A fitted model's guesses.

Ca2Rb2KBr7 (space group I4/mmm) / ML-r2SCAN+rVV10 shifted to the HSE06 gap / refractive index at 589 nm 1.71
AuIr2Nb4LiS8 (space group P6/mmm) / ML-r2SCAN / Poisson ratio 0.307